These calculated values have been blurred a little, so none is exact

| compound | symmetry | case | theory | remark | result |
|---|---|---|---|---|---|
| 3C-SiC | - | nearest-neighbor pair of a H_i interstitial and a B_Si substitution | approximate HSE06 | - | neutral binding energy 4.27 eV |
| baddeleyite-type HfO2 | - | Li interstitial in the first coordination shell of the Ca_Hf substitutional defect | approximate HSE06 | at or just beyond a band edge in HSE06 | transition level below conduction band (-1/-2) -0.2 eV |
| wurtzite GaN | - | indium in place of one gallium atom paired with phosphorus on the nitrogen site | approximate HSE06 | - | binding energy of the complex formed via In_Ga(0) + P_N(+1) → In_Ga–P_N(+1) -0.06 eV |
| α-quartz SiO2 | P3221 | F_i-H_i complex | approximate HSE06 | F_i can rearrange into a lower defect | neutral binding energy 5.48 eV |
| HfZrO4 | Pc | complex of C on the O site and a N atom occupying an O site, an ordered alloy | approximate HSE06 | a level of C_O–N_O may be missing | reaction energy gain for C_O(+2) + N_O(-1) → C_O–N_O(+1) 2.52 eV |
| wurtzite AlN | - | Si_Al-Zr_Al complex | approximate HSE06 | - | (+2/+1) level measured from the valence band maximum 3.84 eV |
| β-Ga2O3 | - | nearest-neighbor pair of a Ti atom occupying a Ga site and a Li_Ga substitution | approximate HSE06 | - | energy released by the reaction Li_Ga(-2) + Ti_Ga(+1) → Li_Ga–Ti_Ga(-1) 1.15 eV |
| α-Al2O3 | - | C_O-Ge_Al complex | approximate HSE06 | C_O–Ge_Al(+7) can rearrange into a lower defect; C_O–Ge_Al(+7) is lower with its parts further apart; C_O–Ge_Al(+7) may not be converged; C_O–Ge_Al(+5) may not be converged; the host may rearrange around C_O–Ge_Al(+7) | ε(+7/+5) above the valence band maximum 0.4 eV |
| tetragonal SrTiO3 | - | Sc on Ti's site next to Sc on Ti's site | approximate HSE06 | sensitive to the host's soft mode; the perfect host can distort, which the reference lacks | complex binding energy, Sc_Ti(-1) + Sc_Ti(-1) + 2 h⁺ → Sc_Ti–Sc_Ti(0) 0.31 eV |
| CaF2 | - | O interstitial in charge state -2, fluorite-type | approximate HSE06 | In r2SCAN a form with the displaced host atom further from the guest, or the host further rearranged, lies up to 0.1 eV below the lowest compact form | kinetic barrier to long-range diffusion (in all three dimensions) 1.25 eV |
| monoclinic ZrO2 | - | Mg in place of one Zr atom next to an extra, interstitial F atom | approximate HSE06 | Mg_Zr–F_i(-1) can rearrange into a lower defect; Mg_Zr–F_i can rearrange into a lower defect; the host may rearrange around F_i(0); F_i can rearrange into a lower defect | neutral-state association energy 0.28 eV |
| β-Si3N4 | - | 1NN complex of a vacancy left by a missing Si atom with the V_N defect | approximate HSE06 | - | location of ε(+2/+1) above the valence band edge -0.01 eV |
| diamond-cubic Ge | Fd-3m | nearest-neighbor pair of a H atom at an interstitial site and a H interstitial | approximate HSE06 | - | binding energy at E_F = the conduction band's bottom 1.32 eV |
| bixbyite In2O3 | Ia-3 | complex of F in place of one O atom and Zn replacing an In atom | approximate HSE06 | - | transition level above valence band (+1/0) 0.26 eV |
| hexagonal La2O3 | P-3m1 | extra H atom between lattice sites paired with a single La vacancy at nearest-neighbour distance | approximate HSE06 | - | defect-pair binding energy for v_La(-3) + H_i(-1) → v_La–H_i(-4) -0.62 eV |
| silicon | - | extra, interstitial copper atom beside gallium replacing a silicon atom | approximate HSE06 | - | Fermi-level-dependent binding energy at mid-gap 0.87 eV |